Estimates, from a fitted model

# ML-estimated volume per atom [Å³ per atom]; ML-estimated melting temperature T_m [K]; ML-estimated Debye temperature [K]; ML-estimated total thermal conductivity [W m⁻¹ K⁻¹]
NaCuAlO3 = 11.77, 1500, 465, 4.3
GdZnAg2 (Fm-3m) = 19.89, 1100, 183, 18
Cs5Na2NdF10 = 21.3, 1000, 209, 0.61
K3MoF6 = 17.59, 1100, 290, 1.7
CaSbNO2 = 15.56, 1300, 327, 3.2
GeP2H17C6Cl3S2 = 12.61, 350, 216, 1.6
CuSi3GeO9 = 12.41, 1500, 510, 4.3
Rb5Sb2BrO2F12 = 18.86, 780, 190, 0.61